Estimates, from a fitted model

We take the ML-estimated dielectric constant of Sc2.88Y0.12CrS6 to be 16.7.
At room temperature the ML-estimated static dielectric constant ε_s of Cu4BiB3O10 is approximately 21.2.
yeah Ba2MgPb2Se7 has an ML-estimated static dielectric constant ε(0) of 5.3
Assume the ML-estimated static dielectric constant of CsI0.4Br0.6 (Pm-3m) is 7.3.